Machine-learning estimates for known or invented materials (not simulated directly)

ML-r2SCAN+U gives SrTi4O9 (P4/n) a direction-averaged coefficient of linear thermal expansion (CLTE) at 300 K of 9.9 ×10⁻⁶ K⁻¹.
ML-r2SCAN+rVV10 gives W3GeO8 (P-6m2) a direction-averaged coefficient of linear thermal expansion (CLTE) at 300 K of 4.5 ×10⁻⁶ K⁻¹.
ML-r2SCAN, quasi-harmonic to first order predicts that ordered Ba0.25Ca0.75O (R-3m) has an α_V/3 at 300 K (r2SCAN) of 13.7 ×10⁻⁶ K⁻¹.
ML-r2SCAN meta-GGA gives BaAgSF (P4/nmm) a direction-averaged coefficient of linear thermal expansion (CLTE) at 300 K of 21.4 ×10⁻⁶ K⁻¹.